According to ML-DD-RSH-CAM, Nᵢ in Nb₃N₅ (Cmcm, No. 63) (remark: further charges may be stable) has a transition level above valence band (0/-1) of 1.76 eV.
At the ML-HSE06 level, In on Si's site in Li2MgSi (P-43m) (remark: further charges may be stable) shows a transition level above valence band (0/-1) of 0.04 eV.
At the ML-r2SCAN level, a Mn₁₂Th(001) slab (I4̄m2, No. 119) shows a work function of 3.57 eV.
At the ML-r2SCAN level, Ag₆In₇ZnAl₂La₄ (R3, No. 146) shows a shear modulus of 28.6 GPa.
According to ML-HSE06, C12H14CoN4O6 (P-1) has an electronic permittivity of 2.81.
At the ML-r2SCAN+rVV10 with HSE06 band edges level, Fm-3m Cu(110) on Fm-3m LiF(100) (remark: this method failed a lab check) shows an electron barrier of 5.32 eV.
According to ML-HSE06, a Ga₂ThCs₂Te₃S₃(011̄) slab (P1, No. 1) (from the bulk band edges) has an ionization potential of 5.33 eV.
According to ML-r2SCAN+rVV10, IrK₃Cl₆ (P2₁/c, No. 14) has an estimated band gap of 2.41 eV.
According to ML-r2SCAN, Pt₂LaGe₂ (P4, No. 75) has a plasma frequency of 4.07 eV.
At the ML-r2SCAN+rVV10 level, α-Mg₃Sb₂(101̄1) on top of cubic SrS(100) (remark: this method failed a lab check) shows a work of separation of 0.67 J/m².
At the ML-r2SCAN with HSE06's shift level, amorphous Sb33Ge23Ga14Se30 (remark: a learned potential made the glass; this method failed a lab check) shows an estimated Tauc gap of 0.43 eV.
At the ML-r2SCAN+rVV10 with HSE06 band edges level, a 1T-TaS₂ contact to single-layer HfSe₂ (remark: this method failed a lab check) shows an electron barrier of 0.46 eV.
According to ML-r2SCAN, the IrSn₂/Si(111) metal-semiconductor junction, with Zn segregated at the interface has an interface energy of 0.52 J/m².
According to ML-r2SCAN, NaAgXeO2 (P21/c) has a shear modulus of 13.0 GPa.
According to ML-r2SCAN, amorphous Si51La31B18 oxide (remark: a learned potential made the glass) has a static dielectric constant of 9.7.
According to ML-r2SCAN, HgAuRu₄ (P4/nmm, No. 129) has a resistivity at 300 K of 22.1 μΩ cm.
At the ML-r2SCAN with HSE06 band edges level, Hf on Zr's site in Zr3O3N2 (Cm) (in the growth that favours it most) (remark: further charges may be stable) shows a formation energy with Fermi level in mid gap of 0.22 eV.
According to ML-HSE06, Pu2ZnGa2Si3O14 (Cm) has an estimated band gap of 3.19 eV.
At the ML-r2SCAN+rVV10 level, Ag and Hg on each other's sites in AgHg2InS4 (I-42m) (charge: 0) shows an energy to exchange two nearby atoms of 0.15 eV.
At the ML-r2SCAN+U level, Nb2Zn3Cr2Co6Ag3F36 (R3m) (remark: without LO-TO splitting) shows a top optical phonon of 662 cm⁻¹.
At the ML-r2SCAN level, MgB₁₂Si₂ (C2/m, No. 12) shows a hole mass of 0.89 m_e.
At the ML-r2SCAN+rVV10 level, orthorhombic Nb₃B₄(001) on top of orthorhombic LiC(101) (remark: this method failed a lab check) shows a work of separation of 1.96 J/m².
According to ML-r2SCAN0, NaYMgWO6 (Cc) (remark: without LO-TO splitting) has a top optical phonon of 891 cm⁻¹.
According to ML-r2SCAN, the a-Al₂O₃/HfFe interface (remark: a learned potential made the glass; this method failed a lab check) has an effective work function of 3.67 eV.